Estimated by a model fitted to DFT

Task: estimate the ML-predicted r²SCAN+rVV10 result for Mo5Si3(100) with a Pd2B(010) overlayer.
Answer: work of separation 3.66 J/m²

Q: What does ML-predicted r²SCAN+rVV10 give for P63/mmc Ti3SiC2(0001) on R-3m Tl2O(0001) (remark: this method failed a lab check: work of separation)?
A: The work of separation is 1.73 J/m².